These calculated values have been blurred a little, so none is exact

approximate HSE06 run on InGaZnO4 (P2/m), complex of N at a site normally held by O and a vacancy on the In sublattice at nearest-neighbour separation, an ordered alloy (remark: N_O–v_In(+2) may not be converged; the host may rearrange around N_O(+2); the host may rearrange around v_In(0)) finished: charge-conserving binding energy for N_O(+2) + v_In(0) → N_O–v_In(+2) = 5.48 eV
approximate HSE06 run on monoclinic HfO2, nearest-neighbour pair of C at a site normally held by O and a vacancy on the O sublattice finished: energy lowering upon pairing, C_O(+2) + v_O(+2) → C_O–v_O(+4) = 0.28 eV